Properties predicted by machine learning.

Q: What does ML-r2SCAN+rVV10 give for CoNiP [Fmmm]?
A: The mass per unit volume is 7.8 g/cm3.